Calculated results with some random noise added

According to approximate r2SCAN meta-GGA, interstitial molybdenum diffusion in germanium (Fd-3m) (diamond-cubic, neutral) (remark: At the highest saddle the closed shell isn't the lowest electronic state; If the spin changes on the way, to 2 unpaired electrons, the barrier in r2SCAN in the smaller cell could be as low as 0.80 eV; If the spin changes on the way, to 4 unpaired electrons, the barrier in r2SCAN could be as low as 0.80 eV; If the spin changes on the way, to 4 unpaired electrons, the barrier in HSE06 could be as low as 0.87 eV) has a migration barrier for 3D diffusion of 1.57 eV.

According to approximate r2SCAN meta-GGA, vacancy-mediated hafnium diffusion on the indium sublattice in indium oxide (Ia-3) (bixbyite, -2 charge state) has a migration barrier for 3D diffusion of 2.08 eV.

At the approximate HSE06 hybrid DFT level, As migration by the interstitial mechanism in HfO2 (P21/c) (monoclinic, charge +3) shows a migration barrier along [1 0 1] of 3.25 eV.

According to approximate r2SCAN meta-GGA, vacancy-mediated titanium diffusion on the beryllium sublattice in beryllium oxide (P63mc) (wurtzite, neutral) has a migration energy in the (0 0 1) plane of 2.99 eV.

At the approximate r2SCAN meta-GGA level, interstitial arsenic diffusion in tungsten disulfide (P63/mmc) (bulk 2H, +1 charge state, unpaired electrons: 2) (remark: r2SCAN's barrier changed by -0.22 eV from the smaller supercell to the larger, so it may not be converged in the cell's size) shows a migration energy in the (0 0 1) plane of 0.24 eV.

According to approximate r2SCAN meta-GGA, Br migration by the interstitial mechanism in MgO (Fm-3m) (rock-salt, charge -1) has a migration barrier for 3D diffusion of 2.25 eV.

At the approximate r2SCAN meta-GGA level, vacancy-mediated germanium diffusion on the cobalt sublattice in cobalt disilicide (Fm-3m) (fluorite-type) (remark: In r2SCAN the search met a form with two or more host atoms on other elements' sites, 1.7 eV under the path's top) shows a migration barrier for 3D diffusion of 2.86 eV.

According to approximate r2SCAN meta-GGA, F migration by the vacancy mechanism in ZrO2 (P42/nmc) (tetragonal, on O's site, paired with a vacancy of O, charge +1) (remark: At the highest saddle the closed shell isn't the lowest electronic state) has a migration energy in the (0 0 1) plane of 1.64 eV.

At the approximate r2SCAN meta-GGA level, interstitial gold diffusion in boron nitride (F-43m) (zinc-blende, -1 charge state) shows a migration barrier for 3D diffusion of 5.1 eV.

At the approximate r2SCAN meta-GGA level, interstitial gold diffusion in aluminum arsenide (F-43m) (zinc-blende, +1 charge state) shows a migration barrier for 3D diffusion of 0.09 eV.

At the approximate HSE06 hybrid DFT level, interstitial tungsten diffusion in gallium oxide (C2/m) (β-phase, +6 charge state) (remark: r2SCAN's barrier changed by +0.30 eV from the smaller supercell to the larger, so it may not be converged in the cell's size; The r2SCAN search in 90 sites also met a path whose top is at only about 1.7 eV) shows a migration barrier along [0 1 0] of 2.13 eV.

According to approximate HSE06 hybrid DFT, H migration by the interstitial mechanism in Si2N2O (Cmc21) (orthorhombic, charge -1) has a migration barrier along [0 1 0] of 1.17 eV.

According to approximate r2SCAN meta-GGA, vacancy-mediated palladium diffusion on the tantalum sublattice in tantalum (Im-3m) (bcc) has a migration barrier for 3D diffusion of 1.75 eV.

At the approximate r2SCAN meta-GGA level, Al migration by the interstitial mechanism in GaSb (F-43m) (zinc-blende, charge +1) shows a migration barrier for 3D diffusion of 1.98 eV.

At the approximate HSE06 hybrid DFT level, vacancy-mediated sodium diffusion on the zinc sublattice in zinc sulfide (F-43m) (zinc-blende, -3 charge state) (remark: The guest and the vacancy have formal charges of one sign, so they may repel, and be kept together only by the definition; In r2SCAN a form with the empty site further from the guest, or the host further rearranged, lies up to 0.3 eV below the lowest compact form; The r2SCAN search in 216 sites also met a path whose top is at only about 0.9 eV) shows a migration barrier for 3D diffusion of 1.34 eV.

At the approximate HSE06 hybrid DFT level, Ti migration by the interstitial mechanism in Si (Fd-3m) (diamond-cubic, charge +1, unpaired electrons: 3) shows a migration barrier for 3D diffusion of 1.64 eV.

According to approximate r2SCAN meta-GGA, vacancy-mediated silver diffusion on the cobalt sublattice in cobalt (P63/mmc) (hcp) has a migration energy in the (0 0 1) plane of 0.97 eV.